These notes report only estimates from a machine-learned model of what the named methods would give, not calculations or measurements. Some random noise has been added.

In the ML-estimated r2SCAN+rVV10 description of In(101) deposited over an amount of N equivalent to 0.57 ML on N-ended tungsten carbide-structured TaN(0001) (remark: this method has passed no lab check, and failed one on pairs that react), the work of adhesion (energy per area to part the interface into relaxed surfaces, leaving the impurity where the energy is lower) is 1.9 J/m².
Property: relaxed work of separation (impurity left on the energetically preferred surface); system: Ir(111) on YTaO4(010) with B at 1/2 monolayer coverage where the two meet (remark: this method failed a lab check: a work of adhesion's change between two substrates); ML-estimated r2SCAN+rVV10 value: 1.92 J/m².
The ML-estimated r²SCAN prediction for the film-substrate work of separation (including relaxation, with the impurity remaining on the surface where it is more stable) of the TiN(001)-on-C49-structured TiSi2(111) interface carrying H at an areal density of 13.1 nm^-2 (remark: not checked against measurements) is 0.4 J/m².
For Ag(111) on TaB(101) with a sheet density of 2.5e14 H atoms per cm² between them (remark: not checked against measurements), the relaxed work of separation (cost per unit area of detaching the film, with the impurity on the more favourable face) at the ML-estimated r²SCAN level of theory is 2.0 J/m².
Here the relaxed work of separation (impurity left on the energetically preferred surface) for a film of Ta(110) on YAlO3(100) with H at a dose of 1.2e15 cm^-2 at the interface (remark: not checked against measurements) is given by ML-estimated r²SCAN as 1.42 J/m².
The entry for a film of Zn(0001) on SrMoO4(001) with 9.2 atoms of B per square nanometre at the interface (remark: not checked against measurements) records the ML-estimated r²SCAN relaxed interfacial work of separation as about 0.5 J/m².
Using ML-estimated r2SCAN+rVV10, we find that the relaxed adhesion energy (work per area to split the interface, minimized over which surface keeps the impurity) for the interface between Mo(110) and NbC(001) containing 7.0 F atoms per square nanometre (remark: this method has passed no lab check, and failed one on pairs that react) is about 1.1 J/m².
We consider the interface between Pd(001) and MoO2(100) containing S impurities at 8.5e14 cm⁻² (remark: not checked against measurements), for which the ML-estimated r²SCAN relaxed separation energy per unit area is about 0.7 J/m².
ML-estimated r2SCAN+rVV10 predicts the impurity-modified work of separation for Mo(110)/Ta3N5(110) with 0.75 ML of S between film and substrate (remark: this method failed its lab check) to be 0.5 J/m².
In the case of the Cu(001)/SnO(001) interface after the addition of 7.0e14 atoms/cm² of O (remark: not checked against measurements), the relaxed work of separation from ML-estimated r²SCAN is 1.3 J/m².
